Compound  Space group  Method  Imaginary part of the dielectric constant due to interband transitions at 2 eV
Ca3Mg7IrRh3  P4/m  ML-DFT-r2SCAN  14